Surrogate-model predictions

Compound & Functional & Remark & W$_{sep}$ [J m-2] \\
\hline
P4/mbm V3B2(100) on Fddd SrN6(001) & ML-r2SCAN+rVV10 & this method failed a lab check: work of separation & 2.5 \\
body-centered cubic V (110) on an orthorhombic Pd$_7$Se$_4$ (010) substrate & ML-r2SCAN+rVV10 & - & 3.9 \\
α-Al (111) on a layered LiNbO$_2$ (0001) substrate & ML-r2SCAN+rVV10 & this method failed a lab check: work of separation & 0.7 \\
cubic PbSe (110) on an orthorhombic Sr$_2$SnS$_4$ (100) substrate & ML-r2SCAN+rVV10 & - & 0.7 \\
tetragonal Cr$_5$B$_3$ (001) on a trigonal SiTe$_2$ (01$\bar{1}$1) substrate & ML-r2SCAN+rVV10 & - & 3.9 \\
fcc Cu (100) on a trigonal Sc$_2$C (10$\bar{1}$0) substrate & ML-r2SCAN+rVV10 & - & 2.5 \\
orthorhombic CdP$_2$ (100) on a rhombohedral ZnSnF$_6$ (01$\bar{1}$2) substrate & ML-r2SCAN+rVV10 & - & 0.7 \\
tetragonal SnO (001) on a defect chalcopyrite ZnAl$_2$Se$_4$ (100) substrate & ML-r2SCAN+rVV10 & - & 0.2 \\
orthorhombic ZrGe$_2$ (010) on a cubic YMg (110) substrate & ML-r2SCAN+rVV10 & - & 2.9 \\
orthorhombic Ru$_5$Si$_3$ (110) on a hexagonal WC (10$\bar{1}$1) substrate & ML-r2SCAN+rVV10 & - & 5.1 \\
tetragonal Pt$_2$Si (101) on a rhombohedral RbTmO$_2$ (0001) substrate & ML-r2SCAN+rVV10 & this method failed a lab check: work of separation & 0.5 \\
hexagonal BaAg$_5$ (10$\bar{1}$0) on a TiAl3-type NbGa$_3$ (101) substrate & ML-r2SCAN+rVV10 & - & 2 \\
rhombohedral RbLaSe$_2$ (11$\bar{2}$0) on a tetragonal KrF$_2$ (101) substrate & ML-r2SCAN+rVV10 & - & 2.1 \\
cubic CoGa (110) on an orthorhombic YGe$_3$ (010) substrate & ML-r2SCAN+rVV10 & - & 2.8 \\
Cu3Au-type VIr$_3$ (110) on a tetragonal RbAgO (110) substrate & ML-r2SCAN+rVV10 & this method failed a lab check: work of separation & 1.6 \\
P63/mmc Ru(10-10) on P63/mmc AuSn(10-11) & ML-r2SCAN+rVV10 & - & 3.2 \\
α-Al (111) on a cubic Laves phase ZrW$_2$ (100) substrate & ML-r2SCAN+rVV10 & - & 4.6 \\
A15 Nb$_3$Te (110) on a cubic Laves phase HfMo$_2$ (110) substrate & ML-r2SCAN+rVV10 & - & 6.4 \\
Si-terminated 312 MAX-type Ti$_3$SiC$_2$ (0001)–Tl (0001) interface & ML-r2SCAN+rVV10 & this method has passed no lab check, and failed one on pairs that react & 1.3 \\
tetragonal Nb$_5$Se$_4$ (100) on a hexagonal Ti$_3$Se$_4$ (10$\bar{1}$0) substrate & ML-r2SCAN+rVV10 & - & 1.5 \\
orthorhombic Ba$_2$ZnSb$_2$ (010) on a t-ZrO$_2$ (001) substrate & ML-r2SCAN+rVV10 & - & 0.8 \\
Cmcm BaPd(111) on I41/amd WB(001) & ML-r2SCAN+rVV10 & - & 2 \\
orthorhombic ScGe$_2$ (010) on a monoclinic NbTe$_2$ (20$\bar{1}$) substrate & ML-r2SCAN+rVV10 & - & 1.4 \\
cubic TbHg (100) on a cubic Nb$_3$Ge (111) substrate & ML-r2SCAN+rVV10 & - & 3.1 \\